- trigonal MnCa4Ga (P3m1): ML-DFT-LDA magnetization 0.021 T